Estimated by a model fitted to DFT

Calculations on chalcopyrite CuInTe₂(001) with a cubic Sc₃InN(100) overlayer with ML-r2SCAN+rVV10 (remark: this method failed a lab check: work of separation) yield a work of interfacial separation of 2.23 J/m².